Crystal; Space group; Theory; Resistivity × MFP, worst axis [×10⁻¹⁶ Ω m²]
La8InAg2; C2/m, #12; ML-DFT-r2SCAN; 31.4